# Estimates from a network trained on simulations for real and hypothetical materials

TiFeCu in P4/mcc | ML-DFT-r2SCAN | predicted energy gap: 0.00 eV
HfRh/amorphous ZrO2 | ML-DFT-r2SCAN (remark: a learned potential made the glass) | ideal work of separation with unrelaxed surfaces: 3.61 J/m²
bilayer CuTe2Br | ML-r2SCAN+rVV10 (remark: this method failed a lab check) | work of separation: 0.314 J/m²
monoclinic AlBiB2O6 in C2/c, F_{O} defect | ML-DFT-HSE06 (remark: further charges may be stable) | donor level (+/0) above Ev: 3.79 eV
orthorhombic Na2GeO2 in Immm | ML-DFT-r2SCAN (remark: without LO-TO splitting) | maximum zone-center phonon frequency (no LO-TO splitting): 654 cm^-1
tetragonal TaScO4 in I4_1md | ML-DFT-HSE06 | static k value: 45.1
NaMgCl3 in R-3 | ML-DFT-r2SCAN | optical dielectric constant calculated with r2SCAN: 2.58
MoAl5/InGaP2(001) stack | ML-DFT-r2SCAN | specific interfacial energy: 0.85 J/m²
orthorhombic Sn36FeW17 in Cmcm | ML-DFT-r2SCAN | elastic shear modulus: 73 GPa
rhombohedral HfBa4O6 in R-3c | ML-DFT-r2SCAN | valence-band hole effective mass: 2.30 m₀
NaSn2Cl5 in Pnnm | ML-DFT-HSE06 | predicted energy gap: 3.80 eV
monoclinic AcCeRb2Te4 in P2/m | ML-r2SCAN+rVV10 | formation enthalpy: -1.70 eV/atom
crystalline PtN on amorphous HfO2 | ML-DFT-r2SCAN (remark: a learned potential made the glass) | ideal work of separation with unrelaxed surfaces: 1.82 J/m²
ZnCuHgAsBr2 in Pmma | ML-DFT-HSE06 | electronic contribution to the dielectric constant: 5.30
amorphous silicon yttrium titanium oxynitride (Y/(Si+Y+Ti) = 0.29, Ti/(Si+Y+Ti) = 0.14, N/(N+O) = 0.06) | ML-DFT-r2SCAN (remark: a learned potential made the glass) | energy of formation: -3.08 eV/atom
AuIn2(111) contact to single-layer Bi2Te3 | ML-r2SCAN+rVV10 | work of separation without relaxation: 0.49 J/m²